Estimates from a network trained on simulations

Crystal & Space group & Functional & Electronic permittivity \\
\hline
LiYP4O12 & C2/c & ML-HSE06 & 2.52 \\